Output of a DFT surrogate for materials that may not exist

C30H24CuN6O10Pt2 (space group P-1) was studied in ML-r²SCAN+rVV10 shifted to the HSE06 gap, where its efficiency of an ideal solar cell 0.5 μm thick by direct absorption equals 0.4 %.

Y2CaCrO6 (space group P21/c) was studied in ML-r²SCAN+U, where its isochoric specific heat at 298 K equals 0.539 J/(g K).

La2MgIr4Y3 (space group P-4m2) was studied in ML-r²SCAN, where its elastic constant (C33) equals 131 GPa.

Within ML-r²SCAN+rVV10 and PBEsol+U, MgMn3Se4 (space group P-4m2) is found to have a largest harvesting figure of 0.49 GPa.